Surrogate-model predictions

1. Mg4Nb2O9(0001)/Ag2BaS2(0001) stack: ML-r²SCAN+rVV10 W_sep 0.94 J/m^2